Machine-learning estimates for materials that may not exist (not simulated directly):

| compound | symmetry | system | method | ionization energy [eV] |
|---|---|---|---|---|
| LaAuSe2 | Pbcm | (001) surface, from the bulk band edges | ML-DFT-HSE06 | 5.91 |
| (11-20) Y6UO12 surface | No. 148 | from the bulk band edges | ML-DFT-HSE06 | 5.21 |